At the ML-r2SCAN+rVV10 level, amorphous Ta35Zr28Cu19B18 oxide (remark: a learned potential made the glass) shows a Young's modulus of 93 GPa.

According to ML-r2SCAN+rVV10, amorphous aluminum zinc tin oxide (Zn/(Al+Zn+Sn) = 0.28, Sn/(Al+Zn+Sn) = 0.24) (remark: a learned potential made the glass) has a Young's modulus of 131 GPa.